β-Ga1.5Al0.5O3/β-AlGa0.5In0.5O3 heterojunction, (001) orientation, at the in-plane lattice constant of β-Al1.5In0.5O3 by an ML model of a dielectric-dependent hybrid + spin-orbit coupling (remark: this method failed a lab check) → conduction band offset E_c(β-AlIn0.5Ga0.5O3) − E_c(β-Al0.5Ga1.5O3) -0.24 eV
SrTb2S4 (Cmcm) by ML-r²SCAN → ΔE_f -2.46 eV/atom